Values estimated by a neural network for possibly hypothetical materials (not calculations)

an ML model of a dielectric-dependent hybrid + spin-orbit coupling predicts that the β-Al0.5In0.25Ga1.25O3/β-Ga1.5Al0.5O3 interface, pseudomorphic on β-AlGaO3(001) (remark: this method failed a lab check) has a conduction band step from β-Al0.5In0.25Ga1.25O3 to β-Al0.5Ga1.5O3 of 0.28 eV. ML-GW (G₀W₀@HSE06) gives LaScO4 (space group I4_122) a predicted VBM–CBM gap of 6.27 eV. ML-DFT (r2SCAN) predicts that Na2Al3Zn3Ge2 (space group P4/nmm) has a predicted VBM–CBM gap of 0.00 eV. ML-r2SCAN+rVV10 gives the neutral Se vacancy (V_Se) in MgBeSe2 (space group P-42_1m) (Se-rich limit) an energy of formation of 4.33 eV.